Predictions of a model fitted to DFT for known or invented materials (not first-principles results)

When BaInAgTe2Se (space group Cmcm) (temperature: 300 K) is calculated with ML-r2SCAN+rVV10, the phonon frequency at which cumulative κ_lat reaches 90% of the total is 77 cm⁻¹.
When Fe2Al2Sb2O9 (space group Pbam) (at 300 K) is calculated with ML-r2SCAN+U, the phonon frequency at which cumulative κ_lat reaches 90% of the total is 218 cm⁻¹.
We ran ML-r²SCAN on Ba6Mg3Zr2WO16 (space group P2) (temperature: 300 K) and found that its phonon frequency at which cumulative κ_lat reaches 90% of the total is 254 cm⁻¹.
When benitoite (BaTiSi3O9) (temperature: 300 K) is calculated with ML-r²SCAN, the phonon frequency at which cumulative κ_lat reaches 90% of the total is 366 cm⁻¹.
When ordered Ba1.5Ca0.5CrAs2O8 (space group I-4) (temperature: 300 K) is calculated with ML-r²SCAN, the phonon frequency at which cumulative κ_lat reaches 90% of the total is 188 cm⁻¹.
When ZnAs2S4 (space group P21/c) (at 300 K) is calculated with ML-r2SCAN+rVV10, the phonon frequency at which cumulative κ_lat reaches 90% of the total is 87 cm⁻¹.
When Mg2Ga2Te5 (space group P-3m1) (temperature: 300 K) is calculated with ML-r2SCAN+rVV10, the phonon frequency at which cumulative κ_lat reaches 90% of the total is 78 cm⁻¹.
When RbTlAs2O4 (space group P-1) (at 300 K) is calculated with ML-r2SCAN+rVV10, the phonon frequency at which cumulative κ_lat reaches 90% of the total is 242 cm⁻¹.
We ran ML-r2SCAN+U on Cd2(OH)3Cl (space group C2/m) (at 300 K) and found that its phonon frequency at which cumulative κ_lat reaches 90% of the total is 114 cm⁻¹.
We ran ML-r²SCAN on K2Na2HgSb2 (space group P42/mbc) (temperature: 300 K) and found that its phonon frequency at which cumulative κ_lat reaches 90% of the total is 65.4 cm⁻¹.
When Ti(SO3)2 (space group P21/c) (temperature: 300 K) is calculated with ML-r2SCAN+U, the phonon frequency at which cumulative κ_lat reaches 90% of the total is 372 cm⁻¹.
We ran ML-r2SCAN+U on Ba4Mn3NbCrO14 (space group Cm) (temperature: 300 K) and found that its phonon frequency at which cumulative κ_lat reaches 90% of the total is 210 cm⁻¹.